{"compound": "Zn6GaSc5", "space_group": "Cmmm", "method": "ML-r²SCAN", "bulk resistivity times mean free path along the axis where the product is largest [×10⁻¹⁶ Ω m²]": 20.0}
{"compound": "lithium tantalum oxide Li7TaO6", "space_group": "R3, No. 146", "method": "ML-r2SCAN shifted to the HSE06 gap", "refractive index at a wavelength of 589 nm": 1.81}
{"compound": "C4H8I2AlO2", "space_group": "C2/c, No. 15", "method": "ML-r2SCAN+rVV10 and HSE06", "clamped-ion polarisability [Å³ per formula unit]": 22.3}
{"compound": "zircon-type TmAsO4", "method": "ML-r²SCAN", "elastic stiffness constant C44 [GPa]": 67.4}
{"compound": "thallium aluminum oxide TlAlO3", "space_group": "P63/mmc, No. 194", "method": "ML-r²SCAN", "volume per atom [Å^3/atom]": 11.3}
{"compound": "nickel cobalt vanadium oxide NiCoVO6", "space_group": "P-31c, No. 163", "method": "ML-r2SCAN+U", "product of bulk resistivity and mean free path (ρ0λ) along the optimal axis [×10⁻¹⁶ Ω m²]": 34.9}
{"compound": "ordered Ga0.5Al0.5Sb", "space_group": "I-42d, No. 122", "system": "Al_Ga, growth conditions most conducive to defect formation", "method": "ML-r2SCAN+rVV10 with HSE06 band edges", "remark": "further charges may be stable", "defect formation energy ΔHD,q (q = 0, EF = EV) [eV]": 0.02}
{"compound": "thallium zinc manganese fluoride Tl3Zn2MnF9", "space_group": "P-3m1, No. 164", "method": "ML-r2SCAN+U shifted to the HSE06 gap", "direct absorption edge (α = 10 μm⁻¹) [eV]": 5.60}
{"compound": "Y2AuIn3", "space_group": "Pmm2", "method": "ML-r²SCAN", "interband contribution to ε2 at 2 eV": 19.4}
{"compound": "PdCu4Sn", "space_group": "C2/m", "method": "ML-r²SCAN", "elastic stiffness constant C13 [GPa]": 108}
{"compound": "Gd3Au3Bi4", "space_group": "I-43d", "method": "ML-r2SCAN+rVV10", "elastic stiffness constant C12 [GPa]": 55}
{"compound": "V6SiC3", "space_group": "P21/m, No. 11", "method": "ML-r²SCAN", "shear wave velocity [km s⁻¹]": 4.62}
{"compound": "Sr3Si2Sb4", "space_group": "P21/c", "method": "ML-r²SCAN", "Young's modulus [GPa]": 63}
{"compound": "Nb8Si9Ag4Bi3", "space_group": "P4/mmm, No. 123", "method": "ML-r²SCAN", "elastic stiffness constant C12 [GPa]": 77}
{"compound": "AlInGa2Ag4Se8", "space_group": "P-3m1, No. 164", "method": "ML-r2SCAN+rVV10", "elastic stiffness constant C12 [GPa]": 52}
{"compound": "BaNi4Ga6", "space_group": "P-6m2", "method": "ML-r²SCAN", "interband contribution to ε2 at 5 eV": 8.23}
{"compound": "potassium sodium osmium fluoride KNaOsF6", "space_group": "P312, No. 149", "method": "ML-r²SCAN", "separation between the lowest conduction band and the next one of the same spin [eV]": 0.00}
{"compound": "amorphous Sn-In-Hf-Ga-O (cation ratio Sn:In:Hf:Ga = 62:17:12:9)", "method": "ML-r2SCAN with HSE06's shift", "remark": "a learned potential made the glass; this method failed a lab check", "refractive index (633 nm)": 2.061}
{"compound": "Y2Pd9Ge", "space_group": "P4/mmm", "method": "ML-r²SCAN", "interband contribution to ε2 at 1.5 eV": 22.1}
{"compound": "ZnNiCoF6", "space_group": "P-31c", "method": "ML-r2SCAN+U and HSE06", "Δn": 0.035}
{"compound": "rubidium lithium lead sulfide RbLiPbS2", "space_group": "C2/m, No. 12", "method": "ML-r2SCAN + spin-orbit coupling", "band gap Eg including spin-orbit coupling (r2SCAN) [eV]": 1.98}
{"compound": "strontium manganese oxide Sr2MnO3", "space_group": "C2/c, No. 15", "system": "300 K", "method": "ML-r2SCAN+U", "v_median of heat-carrying phonons [km s⁻¹]": 2.77}
{"compound": "holmium rhodium germanide HoRh2Ge2", "space_group": "I4/mmm, No. 139", "method": "ML-r²SCAN", "density of states at the Fermi level [per eV per atom]": 0.472}
{"compound": "K3CuP2S7", "space_group": "P21/c", "method": "ML-r2SCAN+rVV10", "elastic stiffness constant C44 [GPa]": 9.2}
{"compound": "Mn5AsSe8", "space_group": "F-43m, No. 216", "method": "ML-r²SCAN", "vibrational free energy F_vib at T = 50 K [meV atom⁻¹]": 26.0}
{"compound": "intermetallic TaNb3VZn9", "space_group": "P-6, No. 174", "method": "ML-r²SCAN", "small-sphere absorption in water over the 400–700 nm range [μm²/μm³]": 13.8}
{"compound": "manganese rhodium arsenide MnRhAs2", "space_group": "Pmn21, No. 31", "method": "ML-r²SCAN", "elastic stiffness constant C66 [GPa]": 64.1}
{"compound": "RbNdGeO4", "space_group": "P21, No. 4", "method": "ML-r2SCAN+rVV10 shifted to the HSE06 gap", "static index of refraction (electronic only)": 1.78}
{"compound": "C8H5BrO4", "space_group": "P-1", "system": "at 300 K", "method": "ML-r²SCAN", "median relaxation time of heat-carrying phonons [ps]": 4.4}
{"compound": "intermetallic La6Mg5In", "space_group": "Cmmm, No. 65", "method": "ML-r²SCAN", "universal anisotropy index A^U": 3.0}
{"compound": "intermetallic Y3Zn2In2Ag2", "space_group": "P-3m1, No. 164", "method": "ML-r²SCAN", "interband contribution to ε2 at 0.5 eV": 52}
{"compound": "intermetallic CaMn15Ga12Ni2", "space_group": "P6/mmm, No. 191", "method": "ML-r²SCAN", "modulus of the electron spin polarization P(EF) [%]": 6.2}